Surrogate-model predictions for real and hypothetical materials:

crystal & space group & theory & result \\
\hline
Be5CaP4 & P2/m & ML-DFT-HSE06 & ion-clamped dielectric constant 8.7 \\
Ga5Cr15Na12K8O40 & R-3m & ML-DFT-HSE06 & ion-clamped dielectric constant 3.61 \\
Sr2MgIrO6 & Fm-3m & ML-DFT-r2SCAN & electronic contribution to the dielectric constant from r2SCAN 6.19 \\
FeBSe3 & C2/m & ML-DFT-r2SCAN & ion-clamped dielectric constant 14.2 \\
Mn3Sr5O12F & C2/m & ML-DFT-HSE06 & ion-clamped dielectric constant 3.39 \\
C16H16N2O10Zn & P1 & ML-DFT-r2SCAN & ion-clamped dielectric constant 2.84 \\
Cd5BaS6 & C2/m & ML-DFT-HSE06 & ion-clamped dielectric constant 6.59 \\
MnCa2O3 & I4/mmm & ML-r2SCAN+U and HSE06 & ion-clamped dielectric constant 3.70 \\